These calculated values have been blurred a little, so none is exact

crystal & space group & system & method & remark & result \\
\hline
α-quartz SiO2 & - & aluminum at a silicon site paired with a Na_i interstitial & approximate HSE06 & - & transition level for +1/0 relative to the VBM 0.14 eV \\
silicon & - & B on Si's site next to interstitial C & approximate HSE06 & - & binding energy for all-neutral constituents 1.88 eV \\
α-Al2O3 & R-3c & Hf on the Al sublattice directly beside F on the O sublattice & approximate HSE06 & - & transition level above valence band (-1/-2) 7.18 eV \\
zinc-blende GaAs & - & Ga substituting for As immediately neighbouring substitutional S on the As site & approximate HSE06 & - & complex binding energy with E_F at the valence band's top -0.22 eV \\
4H-SiC & P63mc & As on Si's site next to Ge on Si's site & approximate HSE06 & - & charge-neutral pair binding energy -0.18 eV \\
monoclinic HfO2 & - & complex of Ca at a Hf site and interstitial Cu & approximate HSE06 & - & complex binding energy for total charge 0 1.09 eV \\
rhombohedral LaAlO3 & - & nearest-neighbour configuration of H at an interstitial site and H at an interstitial site & approximate HSE06 & - & defect-pair binding energy for H_i(-1) + H_i(+1) → H_i–H_i(0) 1.32 eV \\
β-Si3N4 & - & P-on-Si substitution with Si on the N sublattice as its nearest neighbour & approximate HSE06 & P_Si–Si_N(-2) can rearrange into a lower defect; P_Si–Si_N can rearrange into a lower defect & energy gain upon P_Si(-1) + Si_N(-1) → P_Si–Si_N(-2) 3.18 eV \\
crystalline InGaZnO4, with Ga and Zn ordered in rows & - & Zn vacancy as a nearest neighbour of N on the O sublattice & approximate HSE06 & the host may rearrange around N_O–v_Zn(+1); N_O–v_Zn can rearrange into a lower defect & transition level above valence band (+1/-2) 2.38 eV \\
beta-Ga2O3 & - & Zr substituting for Ga paired with an O interstitial & approximate HSE06 & - & binding energy (positive if they attract) (Zr_Ga(+1) + O_i(-2) → Zr_Ga–O_i(-1)) 1.87 eV \\
zinc-blende CdTe & - & F_Te-V_Cd pair & approximate HSE06 & - & binding energy of the +1 complex 0.4 eV \\
bulk 2H-WS2 & - & W vacancy beside substitutional N on the S sublattice & approximate HSE06 & - & thermodynamic -1/-2 level above the valence band 0.85 eV \\